Estimated by a model fitted to DFT

formula, symmetry, system, theory, result
rutile TiO2, P42/mnm, Al on Ti's site next to Y on Ti's site, ML-predicted HSE06, pair binding energy (positive = bound) for EF at midgap 0.02 eV
zinc-blende SiGe, -, "Nb(Ge)–Ni(i) pair, atomically ordered alloy", ML-HSE06, pair binding energy (positive = bound) for Nb(Ge)^- + Ni(i)^0 -> (Nb(Ge)–Ni(i))^- 0.42 eV
β-silicon nitride, -, Lu(Si)–P(N) pair, ML-estimated HSE06, pair binding energy (positive = bound) for Lu(Si)^+ + P(N)^2+ + h⁺ -> (Lu(Si)–P(N))^4+ 3.51 eV
sapphire (alumina), -, Te(O)–Cu(i) pair, surrogate HSE06, pair binding energy (positive = bound) for Te(O)^0 + Cu(i)^- -> (Te(O)–Cu(i))^- 1.03 eV